Estimates for ideal, clean interfaces

At the ML-predicted r2SCAN+rVV10 level, Cmcm SrSn(010) on Cmcm YSi(001) shows a work of separation of 1.21 J/m2.

At the ML-predicted r2SCAN+rVV10 level, Bi₂OS₂ (001) covered by NbRh₃ (100) (remark: this method failed a lab check: work of separation) shows a work of separation of 2.53 J/m2.